ML-r2SCAN predicts that Be(SeCN)₂ in C2/c has a mean longitudinal polar phonon of 61.2 meV.
ML-r2SCAN gives the La-Cu-Ag-Pt compound La₉CuAg₈Pt₃ in C2/m a colour CIELAB (L*) of 77.5.
ML-r²SCAN+U gives calcium molybdenum oxide (Ca₃Mo₂O₇) in Cmc2₁ a predicted gap slope with log volume of 1.10 eV.
ML-r2SCAN gives palladium silver antimonide (Pd₁₄AgSb) in P4/mmm a Young's modulus of 118 GPa.